Machine-learning estimates, not calculations

- low quartz (O2Si), C-Li pair (C(O)–Li(i)): ML-predicted HSE06 binding energy (positive if they attract) (C_O(-1) + Li_i(+1) → C_O–Li_i(0)) 1.79 eV
- θ-Al2O3 (space group C2/m), Te on O's site next to Te on O's site: ML-HSE06 binding energy (positive if they attract) (Te_O(+2) + Te_O(+2) → Te_O–Te_O(+4)) 0.14 eV